Estimates, from a fitted model

Columns: ML-estimated melting point [kelvin]; ML-estimated isotropic shear modulus [GPa]
GaCuP2Se6 [P-31c] 866, 14.3
RbEuF₃ 1278, 20.5
In₅Ag [#164] 435, 9.3
Cd3(BiO3)2 1230, 29.0
TiY₃Au₅ 1562, 35.1
NaTlI₂ [#140] 701, 7.4
La₂PCl₃ 1354, 22.0
Cd₄OBr₆ 808, 10.2
SOF₄ 157, 3.89
Sr3Si 1095, 10.9
Lu₂GeI₂ 1478, 16.8
BrS2 352, 6.0
Cs3CeI6 915, 5.2
Ag2MoO3 1216, 29.9
CaY 1257, 14.5
Sm2NCl3 1325, 24.4
ScCo₃Cd₉ [#12] 977, 35.7
ScI₃ [#148] 1020, 9.5
Cu₀.₁₄Te₀.₈₆ 636, 15.4
Sr₅P₃H 1554, 27.4
InSb₂Se₆Zn 898, 14.4
Sr₂GaH₇ 892, 26.1
MgAlInS₄ 1353, 25.1
BaK₂Mg(PO₄)₂ 1463, 41.8